Estimates for ideal, clean interfaces

ML-predicted r2SCAN+rVV10 predicts that Ni₃P (110) (I4̄)/Sb (0001) (R3̄m) has a work of separation of 1.2 J/m².
ML-predicted r2SCAN+rVV10 predicts that HgIn (101̄4) (R3̄m)/V₂O₅ (001) (P2₁/m) (remark: this method failed a lab check: work of separation) has a work of separation of 1 J/m².
ML-predicted r2SCAN+rVV10 predicts that CaTiO₃ (010) (Pnma)/WO₃ (001) (P4/nmm) has a work of separation of 0.6 J/m².
ML-predicted r2SCAN+rVV10 gives Bi (0001) (R3̄m)/TaB (001) (Cmcm) a work of separation of 1.7 J/m².
ML-predicted r2SCAN+rVV10 gives NiSi₂ (111) (Fm3̄m)/RbCl (100) (Fm3̄m) (remark: this method failed a lab check: work of separation) a work of separation of 0.3 J/m².
ML-predicted r2SCAN+rVV10 predicts that I4/mcm Ta2Ni(110) on Fm-3m RbH(110) (remark: this method failed a lab check: work of separation) has a work of separation of 1.6 J/m².
ML-predicted r2SCAN+rVV10 predicts that TiN (001) bonded to rutile-type SnO₂ (110) (remark: this method failed a lab check: a work of adhesion's change between two substrates) has a work of separation of 2.1 J/m².
ML-predicted r2SCAN+rVV10 gives ZrB₁₂ (110) (Fm3̄m)/TaON (100) (P2₁/c) (remark: this method failed a lab check: work of separation) a work of separation of 2.2 J/m².
ML-predicted r2SCAN+rVV10 predicts that Ag (100) (Fm3̄m)/HgCdTe₂ (001) (P4̄m2) [zincblende (100)] (remark: this method failed a lab check: work of separation) has a work of separation of 0.8 J/m².
ML-predicted r2SCAN+rVV10 gives TaSi₂ (0001) (P6₄22)/Pm (0001) (P6₃/mmc) a work of separation of 3.2 J/m².
ML-predicted r2SCAN+rVV10 predicts that Pd₃Sn (100) (Pm3̄m)/Bi₂MoO₆ (110) (Pca2₁) (remark: this method failed a lab check: work of separation) has a work of separation of 1.2 J/m².
ML-predicted r2SCAN+rVV10 predicts that ZrSi (111) (Cmcm)/ZnSiN₂ (010) (Pna2₁) (remark: this method failed a lab check: work of separation) has a work of separation of 1.9 J/m².
ML-predicted r2SCAN+rVV10 predicts that AgMg (110) bonded to fluorite-type SrF₂ (110) (remark: this method failed a lab check: a work of adhesion's change between two substrates) has a work of separation of 0.5 J/m².
ML-predicted r2SCAN+rVV10 gives Li₂Se (111) (Fm3̄m)/RbSmS₂ (0001) (R3̄m) a work of separation of 0.3 J/m².
ML-predicted r2SCAN+rVV10 gives LaRu₂ (100) (Fd3̄m)/MnAl (001) (P4/mmm) a work of separation of 3.8 J/m².
ML-predicted r2SCAN+rVV10 gives ZnAs₂ (100) (P2₁/c)/Ga₂AsP (001) (P4̄m2) [zincblende (100)] a work of separation of 1 J/m².
ML-predicted r2SCAN+rVV10 gives TaS₂ (0001) (P6₃/mmc)/Ta₂B (001) (I4/mcm) a work of separation of 2.8 J/m².
ML-predicted r2SCAN+rVV10 gives Mo₂N (001) (I4₁/amd)/BaNb₄O₆ (001) (P4/mmm) a work of separation of 3 J/m².
ML-predicted r2SCAN+rVV10 gives TiAl (101) (P4/mmm)/Ag (100) (Fm3̄m) a work of separation of 2.6 J/m².
ML-predicted r2SCAN+rVV10 predicts that Sb (0001) (R3̄m)/Cs₂SnCl₆ (111) (Fm3̄m) (remark: this method failed a lab check: work of separation) has a work of separation of 0.2 J/m².
ML-predicted r2SCAN+rVV10 gives Fm-3m Rh2P(110) on Fm-3m Ir2P(110) a work of separation of 4.7 J/m².
ML-predicted r2SCAN+rVV10 predicts that P42/mnm IrO2(101) on P42/mnm MgF2(100) (remark: this method failed a lab check: work of separation) has a work of separation of 1.2 J/m².
ML-predicted r2SCAN+rVV10 gives P4/nmm CuMnAs(001) on Pmn21 WTe2(001) a work of separation of 1.1 J/m².
ML-predicted r2SCAN+rVV10 gives P-6m2 MoC(11-20) on P-62m Pd2Si(0001) a work of separation of 3.4 J/m².
ML-predicted r2SCAN+rVV10 gives TlBiS₂ (0001) (R3̄m)/KTbS₂ (0001) (R3̄m) a work of separation of 0.8 J/m².
ML-predicted r2SCAN+rVV10 gives FeF₂ (110) (P4₂/mnm)/MgO (100) (Fm3̄m) a work of separation of 1.1 J/m².
ML-predicted r2SCAN+rVV10 gives MoO₂ (101) (P4₂/mnm)/KDyS₂ (101̄4) (R3̄m) (remark: this method failed a lab check: work of separation) a work of separation of 1 J/m².
ML-predicted r2SCAN+rVV10 predicts that ZrB₂ (101̄1) (P6/mmm)/NaBr (100) (Fm3̄m) (remark: this method failed a lab check: work of separation) has a work of separation of 0.5 J/m².
ML-predicted r2SCAN+rVV10 gives CsBr (110) (Pm3̄m)/Ge₄As₂Te₇ (0001) (R3̄m) a work of separation of 0.2 J/m².
ML-predicted r2SCAN+rVV10 gives SrNbO₃ (010) (Pnma)/PtGe₂ (010) (Pnnm) a work of separation of 1.7 J/m².
ML-predicted r2SCAN+rVV10 predicts that Pm-3m YB6(110) on F-43m LiZnP(110) (remark: this method failed a lab check: work of separation) has a work of separation of 1.7 J/m².
ML-predicted r2SCAN+rVV10 predicts that Ir₃Si (001) (I4/mcm)/HfMo₂ (100) (Fd3̄m) has a work of separation of 6.2 J/m².